## (102)-oriented orthorhombic germanium selenide surface (space group Pnma)
ML-r2SCAN+D4 results
surface energy σ: 0.28 J m⁻²

## triclinic As1 F4 H6 Sb1 (space group P1̄)
ML-r2SCAN+D4, without spin-orbit coupling results
average electron effective mass: 1.27 m_e

## monoclinic Au3 Ba8 Cu1 F18 H6 (space group Pc)
ML-DFT-r2SCAN results
effective mass of a hole (m*h): 11.1 m_e

## cubic Al41 V4 (space group F4̄3m)
ML-DFT-r2SCAN results
formation enthalpy: -0.10 eV per atom

## GaAs/In₀.₁₈₇₅Al₀.₂₅Ga₀.₅₆₂₅As₀.₈₇₅Sb₀.₁₂₅ heterojunction, (001) orientation, at the in-plane lattice constant of AlAs
ML-HSE06 with spin–orbit coupling results
remark: this method failed a lab check
Ec(In₀.₁₈₇₅Al₀.₂₅Ga₀.₅₆₂₅As₀.₈₇₅Sb₀.₁₂₅) - Ec(GaAs): 0.07 eV

## tantalum lanthanum boron oxynitride glass (La/(Ta+La+B) = 0.15, B/(Ta+La+B) = 0.11, N/(N+O) = 0.05)
ML-DFT-r2SCAN results
remark: a learned potential made the glass
static k value: 18.6

## (100)-oriented monoclinic H1 P1 S3 Tl1 surface (space group C2/m)
ML-DFT-PBEsol results
ionization potential (IP): 5.71 eV

## Pnma NdRhO3(001) on Pm-3m SrTiO3(110)
ML-r2SCAN+rVV10 results
remark: this method failed a lab check
work of separation (WoS): 3.26 J m⁻²

## amorphous Ta51Mg25Si24 oxynitride with 40% N
ML-DFT-HSE06 results
remark: a learned potential made the glass
predicted energy gap including band tails: 3.36 eV

## (100)-oriented orthorhombic Br1 Lu2 O4 Tm1 surface (space group Fmm2), from the bulk band edges
ML-DFT-HSE06 results
remark: 4f levels left out
ionization potential (IP): 7.20 eV

## P4/nmm Ta2Se(001) on F-43m GaAs(100), fit 4
ML-r2SCAN+rVV10 results
remark: this method failed a lab check
work of separation (WoS): 0.44 J m⁻²

## rhombohedral sodium bismuth titanate (space group R3)
ML-r2SCAN, quasi-harmonic to first order results
mean linear thermal expansion coefficient at room temperature from r2SCAN: 9.1 ×10⁻⁶ K⁻¹

## monoclinic N7 Zr8 (space group C2/m)
ML-r2SCAN+rVV10 results
formation enthalpy: -1.92 eV per atom

## Cs2KBe2GaH9 (space group P-1)
ML-DFT-r2SCAN results
predicted E_gap: 3.62 eV

## Ba2CrAsO6 (space group Fm-3m)
ML-r2SCAN+U results
effective mass of a hole (m*h): 2.68 m_e

## monoclinic B6 Ba4 Na2 S15 (space group Pm), sodium vacancy, at the defect's most favorable μ limit
ML-r2SCAN with HSE06 band edges results
remark: further charges may be stable
formation energy with the Fermi level at midgap: -0.03 eV